Machine-learning estimates, not calculations

* orthorhombic HfO₂ [Pca2₁], Mo_Hf-Sc_Hf: ML-predicted HSE06 (remark: shallow levels aren't counted) transition level above valence band (-4/-5) 5.67 eV
* 4H-SiC [P63mc], O on C's site next to Zr on Si's site: ML-estimated HSE06 binding energy (positive if they attract) (O_C(0) + Zr_Si(-1) → O_C–Zr_Si(-1)) 2.01 eV